Estimated by a model fitted to DFT

Q: What does ML-estimated HSE06 give for a nearest-neighbor pair of Sc in place of one Si atom and a Mg_Si substitution in Si2N2O (Cmc21) (remark: shallow levels aren't counted)?
A: The transition level above valence band (-2/-3) is 3.22 eV.

Task: estimate the surrogate HSE result for vanadium in an interstitial position adjacent to a cadmium substitutional on hafnium in monoclinic HfO2.
Answer: pair binding energy (positive = bound) for (Cd_Hf-vanadium_i)[3+] from Cd_Hf[0] + vanadium_i[3+] 0.7 eV

Q: What does ML-predicted HSE06 give for a nearest-neighbor pair of interstitial Ni and an Ag_Ga substitution in zinc-blende GaAs?
A: The energy gain upon Ag_Ga(-2) + Ni_i(0) → Ag_Ga–Ni_i(-2) is 0.33 eV.

Q: What does estimated HSE06 give for the Zn_Si-O_i complex in β-Si3N4 (remark: shallow levels aren't counted)?
A: The energy of the +1/0 transition above the valence band top is 0.15 eV.

Q: What does surrogate HSE06 give for the first-neighbour pair formed by interstitial Cl and N occupying one C site in 4H-SiC (P63mc) (remark: shallow levels aren't counted)?
A: The transition level below conduction band (+2/0) is 1.45 eV.

Task: estimate the surrogate HSE06 result for Li on Ca's site next to a vacancy of F in fluorite CaF2 (remark: shallow levels aren't counted).
Answer: transition level above valence band (+1/0) 0.92 eV

Q: What does ML-r2SCAN give for interstitial carbon diffusion in ZrSiO4 (I41/amd) (zircon-type, charge +2)?
A: The hopping barrier for long-range diffusion is 1.74 eV.

Q: What does estimated HSE06 give for N on O's site next to Se on O's site in monoclinic ZrO2?
A: The energy gain upon N_O(+4) + Se_O(+2) → N_O–Se_O(+6) is 0.06 eV.

Q: What does surrogate HSE06 give for vacancy-mediated Re_Zn (V_Zn partner) [-2] in ZnS (F-43m) (zinc-blende)?
A: The energy barrier for diffusion (excluding formation) is 1.75 eV.

Q: What does ML-HSE06 give for substitutional Re on the Ga sublattice diffusing with a Ga vacancy, q = -1 in zinc-blende GaP?
A: The migration barrier is 2.61 eV.

Q: What does ML-estimated HSE06 give for the nearest-neighbour configuration of the N interstitial and a single Re atom replacing Si in hafnon, HfSiO4?
A: The binding energy (attraction positive) for Re_Si(+3) + N_i(+1) → Re_Si–N_i(+4) is -1.18 eV.

Task: estimate the ML-HSE06 result for the Be_i defect next to Ge at a site normally held by Ga in monoclinic Ga2O3.
Answer: neutral binding energy 0.24 eV

Task: estimate the ML-estimated HSE06 result for the W_Sr-V_O complex in tetragonal SrTiO3.
Answer: stabilization energy of the pair in W_Sr(0) + v_O(+2) → W_Sr–v_O(+2) 0.22 eV

Task: estimate the ML-predicted HSE06 result for the O vacancy next to I at a site normally held by O in α-Al2O3 (remark: shallow levels aren't counted).
Answer: +1/0 level, VBM-referenced 6.67 eV

Task: estimate the surrogate HSE06 result for an interstitial Co atom with interstitial K as its nearest neighbour in diamond cubic Si (Fd-3m) (remark: shallow levels aren't counted).
Answer: energy of the +2/+1 transition above the valence band top 0.76 eV

Task: estimate the ML-predicted HSE06 result for the Cl_O-Sr_Y complex in bixbyite Y2O3 (remark: shallow levels aren't counted).
Answer: (0/-1) level measured from the valence band maximum 5.27 eV

Task: estimate the estimated HSE06 result for P on Hf's site next to interstitial Co in Hf0.5Zr0.5O2 in hafnia's polar orthorhombic form, with Hf and Zr in alternate (001) planes.
Answer: pair binding energy at total charge -1 1.26 eV

Task: estimate the estimated HSE06 result for interstitial niobium diffusion in BN (P63/mmc) (hexagonal, charge +2).
Answer: long-range migration barrier 0.67 eV

Task: estimate the ML-r2SCAN result for interstitially diffusing La in the +3 charge state in CdTe (zinc-blende).
Answer: migration barrier 1.08 eV

Q: What does ML-predicted HSE06 give for a complex of Cl at an O site and a Ga atom occupying a Be site in wurtzite BeO?
A: The energy gain upon Cl_O(-1) + Ga_Be(-1) → Cl_O–Ga_Be(-2) is 2.62 eV.

Q: What does surrogate HSE06 give for the Li_Al-Ni_i pair in wurtzite AlN?
A: The binding energy (Fermi level at the conduction band's bottom) is 0.68 eV.

Task: estimate the ML-estimated HSE06 result for the I_O-K_i complex in wurtzite ZnO.
Answer: Fermi-level-dependent binding energy at the conduction band's bottom -0.36 eV

Q: What does estimated HSE06 give for interstitial Ga atoms in charge state +3 in rhombohedral LaAlO3?
A: The rate-limiting migration barrier is 0.98 eV.

Q: What does ML-estimated HSE06 give for a Sb vacancy next to a Fe interstitial in zinc-blende GaSb (remark: shallow levels aren't counted)?
A: The transition level above valence band (+1/0) is 0.28 eV.